These calculated values have been blurred a little, so none is exact

Within approximate r2SCAN meta-GGA, H migration by the interstitial mechanism in AlN (P63mc) (wurtzite, charge -1) is found to have a migration barrier along [0 0 1] of 2.09 eV.